# Properties predicted by machine learning for materials that may not exist

Compound, Space group, Method, Result
Zr(SeO3)2, Amm2, ML-r2SCAN, electronic contribution to the dielectric constant from r2SCAN 3.51
HeSr3Al2O6, P21/m, ML-HSE06, ε_inf 2.97
KNa11BiNb3O16, P1, ML-r2SCAN, electronic contribution to the dielectric constant from r2SCAN 3.30
trigonal GaSi2C2N, No. 156, ML-r2SCAN, electronic contribution to the dielectric constant from r2SCAN 6.22